Surrogate-model predictions

Q: What does ML-r²SCAN+rVV10 give for LuMg(100) [Pm3̄m] on a FeCo(110) [Pm3̄m] substrate?
A: The work of separation (WoS) is 3.43 J/m².

Q: What does ML-r²SCAN+rVV10 give for Dy(0001) [P6₃/mmc] on a Re(0001) [P6₃/mmc] substrate?
A: The work of separation (WoS) is 3.95 J/m².

Task: estimate the ML-r²SCAN+rVV10 result for FeSe₂(010) [Pnnm] on a Tl₂PtCl₆(110) [Fm3̄m] substrate.
Answer: work of separation (WoS) 0.63 J/m²

Task: estimate the ML-r²SCAN+rVV10 result for Ru(0001) [P6₃/mmc] on a Ba₂NF(0001) [R3̄m] substrate (remark: this method failed a lab check: work of separation).
Answer: work of separation (WoS) 1.17 J/m²

Q: What does ML-r²SCAN+rVV10 give for Ir(001) on TaN-ended Ta2N(10−11) (ε-Fe2N structure) (remark: this method has passed no lab check, and failed one on pairs that react)?
A: The interfacial cleavage energy is 4.33 J/m².

Q: What does ML-r²SCAN+rVV10 give for ErAuSn(110) [F4̄3m] on a RbI(110) [Fm3̄m] substrate?
A: The work of separation (WoS) is 0.54 J/m².

Task: estimate the ML-r²SCAN+rVV10 result for I4/mmm Cs2HgO2(001) on C2/m BiSe2(10-1).
Answer: work of separation (WoS) 0.47 J/m²

Task: estimate the ML-r²SCAN+rVV10 result for YbHg(110) [Pm3̄m] on a CoPt(101) [P4/mmm] substrate.
Answer: work of separation (WoS) 2.87 J/m²